Crystal	Symmetry	Case	Method	Remark	Transition level above valence band (+1/0) [eV]
NbO2	I41/a	S dopant on an O site	ML-HSE06	further charges may be stable	0.31
La2TiO5	Pnma	Ti on La's site	ML-DD-RSH-CAM	further charges may be stable	4.19
Cd4OS3	Pmn21	Y dopant on a Cd site	ML-HSE06	further charges may be stable	1.77
Cu2BeSnSe4	I-4	Sb on Sn's site	ML-r2SCAN with HSE06 band edges	further charges may be stable	0.59
wurtzite-stannite Cu2CdSiS4	-	Cr dopant on a Cu site	ML-DD-RSH-CAM	further charges may be stable	1.72
MgV2O6	Pbcn	F on O's site	ML-r2SCAN with HSE06 band edges	further charges may be stable	2.49
Cs2RbTl3Cd3Se9	C2/m	Se vacancy defect	ML-DD-RSH-CAM	further charges may be stable	1.20
Zn2SeS	P3m1	Mn on Zn's site	ML-HSE06	further charges may be stable	0.01
Na2ZnSn5	Cc	Sm dopant on a Zn site	ML-r2SCAN+rVV10 with HSE06 band edges	further charges may be stable; 4f levels left out	0.49
K3Sc3SnS8	R-3m	In on Sc's site	ML-HSE06	further charges may be stable	0.02
Sr3Se2S	P-3m1	interstitial S	ML-HSE06	further charges may be stable	0.18
AuIrS2	P2/c	S vacancy defect	ML-r2SCAN with HSE06 band edges	further charges may be stable	0.22
BaY2SnSe6	Ima2	W dopant on a Ba site	ML-DD-RSH-CAM	further charges may be stable	1.62
GaAl3N4	P-43m	Co dopant on a Ga site	ML-r2SCAN with HSE06 band edges	further charges may be stable	1.06
Cs2SnTe4	Pnma	Cl dopant on a Te site	ML-r2SCAN with HSE06 band edges	further charges may be stable	0.73
NbSeCl3	P2/c	H interstitial	ML-HSE06	further charges may be stable	0.73